Estimates for ideal, clean interfaces

Q: What does ML-estimated r2SCAN+rVV10 give for Cmmm Nb5B6(010) on Pm-3m TiRe(110)?
A: The W$_{sep}$ is 4.87 J m-2.

Q: What does ML-estimated r2SCAN+rVV10 give for I4/mmm Sr4P2O(110) on R3m KBrO3(11-20)?
A: The W$_{sep}$ is 0.61 J m-2.

Task: estimate the ML-estimated r2SCAN+rVV10 result for YVO$_4$(110) [I4$_1$/amd]/SrCaSn(100) [Pnma].
Answer: W$_{sep}$ 0.92 J m-2

Q: What does ML-estimated r2SCAN+rVV10 give for Pbcn Mo2C(010) on R-3c AlF3(01-12) (remark: this method failed a lab check: work of separation)?
A: The W$_{sep}$ is 1.27 J m-2.